Surrogate-model predictions

compound  space group  system  theory  remark  result
bixbyite In2O3  Ia-3  I_O-Zr_In pair  surrogate HSE06  shallow levels aren't counted  +4/+2 level relative to the VBM 0.29 eV
alpha-Al2O3  -  P on O's site next to Si on Al's site  surrogate HSE06  shallow levels aren't counted  +2/+1 charge-state transition energy above the VBM 2.27 eV
zinc-blende GaSb  F-43m  Zn on Ga's site next to interstitial Fe  ML-estimated HSE06  shallow levels aren't counted  +1/0 charge-state transition energy above the VBM 0.03 eV
2H-MoS2  P63/mmc  Mg on Mo's site next to interstitial H  estimated HSE06  shallow levels aren't counted  transition level above valence band (-1/-2) 1 eV
fluorite CaF2  -  Sn on Ca's site next to interstitial C  ML-predicted HSE06  shallow levels aren't counted  +3/+2 ionization level above the VBM 3.22 eV
monoclinic ZrO2  -  Be_Zr-V_O pair  surrogate HSE06  shallow levels aren't counted  thermodynamic 0/-1 level above the valence band 4.55 eV
crystalline InGaZnO4, with Ga and Zn ordered in rows  -  first-neighbour pair formed by Ag occupying one In site and Sn at a site normally held by Ga  ML-estimated HSE06  shallow levels aren't counted  E(+1/0) − E_VBM 0.48 eV
hafnon, HfSiO4  -  nearest-neighbor pair of titanium in place of one silicon atom and substitutional scandium on the hafnium sublattice  ML-HSE06  shallow levels aren't counted  -2/-3 ionization level above the VBM 7.01 eV
HfO2  Pca21  Be substituting for Hf next to interstitial Cr  ML-predicted HSE06  shallow levels aren't counted  location of ε(+1/0) above the valence band edge 2.86 eV
β-Ga2O3  -  complex of a vacancy on the Ga sublattice and the Ga vacancy at nearest-neighbour separation  estimated HSE06  shallow levels aren't counted  0/-2 thermodynamic level (from VBM) 1.9 eV
MgO  Fm-3m  As substituting for O directly beside the In-on-Mg substitution  estimated HSE06  shallow levels aren't counted  transition level above valence band (+3/+2) 0.72 eV
bixbyite Y2O3  -  Be at a site normally held by Y as a nearest neighbour of Sb on the Y sublattice  estimated HSE06  shallow levels aren't counted  E(+1/-1) − E_VBM 3.44 eV
wurtzite GaN  P63mc  one Ga atom in an interstitial position adjacent to a single Br atom replacing N  estimated HSE06  shallow levels aren't counted  +1/0 level relative to the VBM 3.18 eV
4H-SiC  -  one Cu atom in an interstitial position directly beside an extra Cr atom between lattice sites  ML-HSE06  shallow levels aren't counted  +1/0 level, VBM-referenced 2.27 eV
diamond-cubic Ge  Fd-3m  Sb on Ge's site next to Se on Ge's site  surrogate HSE06  shallow levels aren't counted  +2/+1 charge-state transition energy above the VBM 0.26 eV
BN  F-43m  S_N-Zr_B pair  estimated HSE06  shallow levels aren't counted  +1/0 level relative to the VBM 3.94 eV